Approximate values from a learned model for materials that may not exist:

Mg2ZrO4 (Pbam) was studied in ML-r²SCAN, where its hole effective mass equals 2.20 m₀.
Within ML-r²SCAN, WMoC(001) surface (P4/mbm) is found to have a γ_surf of 2.00 J/m².
amorphous SiO2/HfO2 with an oxide layer of 50% In and 50% Ta was studied in ML-r²SCAN (remark: a learned potential made the glass; this method failed a lab check; the HfO2 is largely crystalline), where its threshold voltage shift ΔV_th equals -0.124 V.
Within ML-r²SCAN+rVV10, P21/c MoO2(010) on Pnnm FeSe2(010) (remark: this method failed a lab check) is found to have a work per unit area to separate the interface into two free surfaces of 0.96 J/m².
Within ML-r²SCAN+rVV10, Ru(0001)/LaGaO3(100) (orthorhombic perovskite structure) (remark: this method failed a lab check) is found to have a reversible work per unit area to separate the interface into two free surfaces of 1.80 J/m².
Within ML-r²SCAN, Sc3Mn4Fe14Si4Sn14 (Cmmm) is found to have a ΔE_f of -0.11 eV per atom.
Mg at the Ga position in ordered Ga0.5Al0.5Sb (I-42d) (at the allowed chemical potentials that minimize its formation energy) was studied in ML-r²SCAN+rVV10 with HSE06 band edges (remark: further charges may be stable), where its formation energy (E_F = E_g/2) equals 0.16 eV.
Within ML-HSE06 with spin–orbit coupling, In0.375Al0.25Ga0.375As0.375Sb0.625/GaAs0.125Sb0.875 on InAs(110) (remark: this method failed a lab check) is found to have a ΔE_v (first layer relative to the second layer) of -0.24 eV.